{"compound": "Na2ZnTe2", "space_group": "Ibam", "method": "ML-DD-r²SCANH with spin-orbit coupling", "estimated band gap [eV]": 2.82}